# Properties predicted by machine learning (not first-principles results)

We ran ML-RPBE on a Pd₅AlSi(112) slab (P4/mmm, #123) and found that its ΔE_O (RPBE) is 0.32 eV.